* AlBe4Ni (P-6m2): ML-r2SCAN phonon-limited resistivity at 300 K 15.2 μΩ cm
* Sr3Zr2Sn3Ge6Au (I4mm): ML-r2SCAN phonon-limited resistivity at 300 K 44.7 μΩ cm
* Ir12Mg3O (P4/mmm): ML-r2SCAN phonon-limited resistivity at 300 K 37.0 μΩ cm
* B3Ti (Fm-3m): ML-r2SCAN phonon-limited resistivity at 300 K 11.0 μΩ cm
* Ta3Tl2S6 (P-62m): ML-r2SCAN phonon-limited resistivity at 300 K 116 μΩ cm
* LaSe2S (Cmcm): ML-r2SCAN phonon-limited resistivity at 300 K 17.5 μΩ cm
* Ta3Cu2 (P-3m1): ML-r2SCAN phonon-limited resistivity at 300 K 31.6 μΩ cm
* ScBe6V2C6 (F-43m): ML-r2SCAN phonon-limited resistivity at 300 K 45.2 μΩ cm
* Nb2Zn (P-3m1): ML-r2SCAN phonon-limited resistivity at 300 K 35.9 μΩ cm
* Cu3In2 (P-3m1): ML-r2SCAN phonon-limited resistivity at 300 K 6.8 μΩ cm
* Sn4Hf5 (Cmce): ML-r2SCAN phonon-limited resistivity at 300 K 53 μΩ cm
* titanium monoselenide (P63/mmc): ML-r2SCAN phonon-limited resistivity at 300 K 72 μΩ cm
* Th3La2CN4 (I4/mmm): ML-r2SCAN phonon-limited resistivity at 300 K 31.1 μΩ cm
* AlCd2Cu3 (P4132): ML-PBEsol phonon-limited resistivity at 300 K 11.5 μΩ cm
* Pd14AgTe (Amm2): ML-r2SCAN phonon-limited resistivity at 300 K 42.8 μΩ cm
* AuPd3Ba16 (I-4): ML-PBEsol phonon-limited resistivity at 300 K 122 μΩ cm
* Ti11Zr16B3N6 (Immm): ML-r2SCAN phonon-limited resistivity at 300 K 107 μΩ cm
* IrNi2Si (Fm-3m): ML-r2SCAN phonon-limited resistivity at 300 K 21.7 μΩ cm
* Hf31CaC16N16 (Cm): ML-r2SCAN phonon-limited resistivity at 300 K 19.2 μΩ cm
* Ga2NiCo (P42/mnm): ML-r2SCAN phonon-limited resistivity at 300 K 10.3 μΩ cm
* In3Ag2Y (P6/mmm): ML-r2SCAN phonon-limited resistivity at 300 K 25.1 μΩ cm
* Bi8Nb3Pd (P2/m): ML-PBEsol phonon-limited resistivity at 300 K 76 μΩ cm
* VZr5Y8N12 (C2/m): ML-r2SCAN phonon-limited resistivity at 300 K 66 μΩ cm
* Ga8AgY2 (P4/mmm): ML-PBEsol phonon-limited resistivity at 300 K 23.2 μΩ cm